Estimated by a model fitted to DFT

formula, method, remark, work of separation [J/m²]
P4/mmm MnGa(001) on P6/mmm TaB2(10-12), estimated r²SCAN+rVV10, -, 4.5
C2/c Ta2O5 (100) on top of P63/mmc WS2 (0001), estimated r²SCAN+rVV10, -, 0.4
Fddd TiGe2(010) on Fm-3m BaF2(110), estimated r²SCAN+rVV10, this method failed a lab check: work of separation, 0.6
P4/mmm TaRu (110) on top of Pm-3m HfRu (100), estimated r²SCAN+rVV10, -, 5.5
R-3m AgScO2 (01-12) on top of Pm-3m KZnF3 (100), estimated r²SCAN+rVV10, -, 1
P21/c TaON (100) on top of Pnna GeAsSe (001), estimated r²SCAN+rVV10, -, 0.3
Fddd TiSi2 (010) on top of I4/mcm W5Si3 (110), estimated r²SCAN+rVV10, -, 3.8
Pnma SrRuO3 (010) on top of Pm-3n Mo3Ge (100), estimated r²SCAN+rVV10, -, 3.8
Pm-3m ScPd3(100) on Pm-3m BaSnO3(100), estimated r²SCAN+rVV10, this method failed a lab check: work of separation, 2.8
Fm-3m Ag(110) on C2/m ZnV2O6(001), estimated r²SCAN+rVV10, this method failed a lab check: work of separation, 0.7
F-43m GaN(110) on Pnma LaCrO3(100), estimated r²SCAN+rVV10, -, 2.6
Fm-3m Rh (110) on top of I4/mmm Rb2CaH4 (001), estimated r²SCAN+rVV10, this method failed a lab check: work of separation, 1.1
Imm2 Cu2GeTe3 (010) on top of Pnma GeS (100), estimated r²SCAN+rVV10, this method failed a lab check: work of separation, 0.3
I-4 Ni3P (110) on top of Pnma BaH2 (001), estimated r²SCAN+rVV10, this method failed a lab check: work of separation, 1.2
P21/m Pt6Si5 (001) on top of Pm-3m Sc3InN (110), estimated r²SCAN+rVV10, -, 3.4
Fm-3m ZrC (100) on top of Fm-3m GeTe (100), estimated r²SCAN+rVV10, this method failed a lab check: work of separation, 1.4
Fm-3m Co2FeAl (110) on top of Fm-3m Al (100), estimated r²SCAN+rVV10, -, 3.6
RuAl (110) deposited on Ta2O5 (110) (B-type pentoxide structure), estimated r²SCAN+rVV10, this method failed a lab check: a work of adhesion's change between two substrates, 1.3
Pm-3m ErMg(111) on Fm-3m Rh(111), estimated r²SCAN+rVV10, -, 4.2
R-3c LaCuO3(10-14) on P213 RhSi(110), estimated r²SCAN+rVV10, -, 3
P42/mnm TaO2 (100) on top of Pm-3n Mo3Ga (110), estimated r²SCAN+rVV10, -, 2.4
I4/mmm ZrAl3(001) on P4/nmm PrOI(001), estimated r²SCAN+rVV10, this method failed a lab check: work of separation, 0.5
Fm-3m ZrC (100) on top of P63/mcm Ti5Si3 (10-10), estimated r²SCAN+rVV10, -, 3.1
Fm-3m YB12 (111) on top of P63/mmc Mg (0001), estimated r²SCAN+rVV10, -, 4.1
P42/mnm TaO2 (110) on top of Pm-3m CuAu3 (111), estimated r²SCAN+rVV10, -, 1.2
P3121 AlPO4 (0001) on top of Pnna BiTaO4 (010), estimated r²SCAN+rVV10, -, 0.3
I-42m Cu2ZnSiTe4 (110) on top of Fd-3m C (110), estimated r²SCAN+rVV10, -, 1.1
Pm-3m NbRh3 (110) on top of Fm-3m HfN (100), estimated r²SCAN+rVV10, -, 3.5
P63/mmc AlTi4N3 (0001) on top of P21212 Pd7Se4 (010), estimated r²SCAN+rVV10, -, 4.2
CuAu (101) deposited on LiGaO2 (010) (β-NaFeO2 structure), estimated r²SCAN+rVV10, this method failed a lab check: a work of adhesion's change between two substrates, 1.1
Pm-3m TmAu (111) on top of Im-3m Fe (110), estimated r²SCAN+rVV10, -, 3.1
Im-3m Nb (100) on top of Pnma NiSi (001), estimated r²SCAN+rVV10, -, 4.7